These calculated values have been blurred a little, so none is exact.

The approximate r2SCAN+rVV10 with HSE06 band edges functional places the VBO (NbFeSb relative to AlInN2) for F-43m NbFeSb(110) on Pmc21 AlInN2(100) [wurtzite (11-20)] at about 1.95 eV.
Our approximate r2SCAN+rVV10 with HSE06 band edges estimate of the VBO (PbSb2O6 relative to MnTiO3) for P-31m PbSb2O6(11-20) on R-3 MnTiO3(0001) is -1.01 eV.
The approximate r2SCAN+rVV10 with HSE06 band edges functional places the VBO (MgS relative to AlGaN2) for cubic MgS(100) deposited on orthorhombic AlGaN2(100) [wurtzite (11-20)] at about -0.25 eV.
[approximate r2SCAN+rVV10 with HSE06 band edges] The VBO (BaHBr relative to Cu3NbS4) for matlockite-type BaHBr(001) deposited on cubic Cu3NbS4(110) is -1.28 eV.
Applied to distorted antiperovskite Ca3AsN(110) deposited on zircon-type HfSiO4(100), approximate r2SCAN+rVV10 with HSE06 band edges gives the VBO (Ca3AsN relative to HfSiO4) as about 5.63 eV.
Note on I4/mcm KN3(100) on Pnma SnS(100): VBO (KN3 relative to SnS) with approximate r2SCAN+rVV10 with HSE06 band edges is -1.66 eV.
[approximate r2SCAN+rVV10 with HSE06 band edges] The VBO (HfO2 relative to In2O3) for t-HfO2(100) deposited on cubic In2O3(110) is about 0.75 eV.
If you need the VBO (Si relative to La2Hf2O7) for Fd-3m Si(110) on Fd-3m La2Hf2O7(110), approximate r2SCAN+rVV10 with HSE06 band edges gives 3.29 eV.
The approximate r2SCAN+rVV10 with HSE06 band edges result for the VBO (MgF2 relative to NaHF2) of tetragonal MgF2(100) deposited on rhombohedral NaHF2(11-20) is about -0.11 eV.
